Output of a DFT surrogate for known or invented materials (not simulated directly)

At the ML-r²SCAN+rVV10 level, Os(0001) deposited on YF3(010) (remark: this method failed a lab check) shows a work of adhesion (at most twice the metal's surface energy) of 0.51 J/m².
According to ML-r²SCAN+rVV10, Ir(111) deposited on B-terminated YB2(0001) (remark: this method failed a lab check) has a work of adhesion (at most twice the metal's surface energy) of 5.1 J/m².
At the ML-r²SCAN+rVV10 level, Rh(001) on Zr-ended ZrB2(0001) (aluminium diboride structure) (remark: this method failed a lab check) shows a work of adhesion (at most twice the metal's surface energy) of 6.1 J/m².
According to ML-r²SCAN+rVV10, Re(0001) deposited on LiF(110) (remark: this method failed a lab check) has a work of adhesion (at most twice the metal's surface energy) of 0.60 J/m².
At the ML-r²SCAN+rVV10 level, CuAu(101) deposited on baddeleyite-type HfO2(001) (remark: this method failed a lab check) shows a work of adhesion (at most twice the metal's surface energy) of 1.00 J/m².
At the ML-r²SCAN+rVV10 level, W(110) deposited on diamond-type C(111) (remark: this method failed a lab check) shows a work of adhesion (at most twice the metal's surface energy) of 2.77 J/m².
At the ML-r²SCAN+rVV10 level, Zr(0001) deposited on Pd2Si(11−21) (remark: this method failed a lab check) shows a work of adhesion (at most twice the metal's surface energy) of 3.87 J/m².
At the ML-r²SCAN+rVV10 level, Pd(111) on LiTaO3(10−10) (lithium niobate structure) (remark: this method failed a lab check) shows a work of adhesion (at most twice the metal's surface energy) of 1.12 J/m².
According to ML-r²SCAN+rVV10, Ti(0001) deposited on α-silicon nitride-type Si3N4(10−10) (remark: this method failed a lab check) has a work of adhesion (at most twice the metal's surface energy) of 4.21 J/m².
According to ML-r²SCAN+rVV10, Ca(001) deposited on Pd2Si(0001) (remark: this method failed a lab check) has a work of adhesion (at most twice the metal's surface energy) of 1.13 J/m².
At the ML-r²SCAN+rVV10 level, CuPd(110) on IrO2(110) (rutile structure) (remark: this method failed a lab check) shows a work of adhesion (at most twice the metal's surface energy) of 2.21 J/m².
According to ML-r²SCAN+rVV10, Fe(110) on Pt2Si(112) (ThH2 structure) (remark: this method failed a lab check) has a work of adhesion (at most twice the metal's surface energy) of 4.09 J/m².
At the ML-r²SCAN+rVV10 level, In(101) deposited on YOF(0001) (remark: this method failed a lab check) shows a work of adhesion (at most twice the metal's surface energy) of 0.320 J/m².
According to ML-r²SCAN+rVV10, Rh(001) on Sn-ended Zr2SnC(0001) (211 MAX structure) (remark: this method failed a lab check) has a work of adhesion (at most twice the metal's surface energy) of 4.37 J/m².
At the ML-r²SCAN+rVV10 level, Li(110) deposited on Zr-terminated ZrB2(0001) (remark: this method failed a lab check) shows a work of adhesion (at most twice the metal's surface energy) of 1.11 J/m².
At the ML-r²SCAN+rVV10 level, TiN(001) deposited on baddeleyite-type ZrO2(−111) (remark: this method failed a lab check) shows a work of adhesion (at most twice the metal's surface energy) of 1.18 J/m².